ML-DFT (r2SCAN) gives Ca2Pd4AuSn3 (P3m1) a plasma frequency of 5.22 eV.
ML-DFT (r2SCAN) predicts that monoclinic TiEr3Hf2N6 (C2/m, monoclinic) has a plasma frequency of 4.85 eV.
ML-r2SCAN+rVV10 predicts that tetragonal Bi3In12Sb (P4/mmm, tetragonal) has a plasma frequency of 6.93 eV.
ML-DFT (r2SCAN) gives monoclinic Al2Fe2Ca (C2/c, monoclinic) a plasma frequency of 1.76 eV.
ML-DFT (r2SCAN) gives tetragonal RuY2LaSr (P4/mmm, tetragonal) a plasma frequency of 2.78 eV.
ML-r2SCAN+rVV10, from the Fermi surface predicts that trigonal Sc3Zr2As2S3 (P-3m1, trigonal) has a mean plasma frequency of 4.07 eV.
ML-DFT (r2SCAN) gives tetragonal RhPt2Hg2CuMn10 (P4/mmm, tetragonal) a plasma frequency of 3.18 eV.
ML-r2SCAN+rVV10 predicts that CaMg3Bi3 (R-3) has a plasma frequency of 2.53 eV.
ML-DFT (r2SCAN) predicts that monoclinic Ag2IrBa4 (C2/m, monoclinic) has a plasma frequency of 2.29 eV.
ML-DFT (r2SCAN) predicts that tetragonal Ga2Cu2Sm (P4/nmm, tetragonal) has a plasma frequency of 5.54 eV.
ML-DFT (r2SCAN) gives BRhO4 (I41md) a plasma frequency of 1.14 eV.
ML-DFT (r2SCAN) gives monoclinic Ag5O2F5 (C2/m, monoclinic) a plasma frequency of 1.17 eV.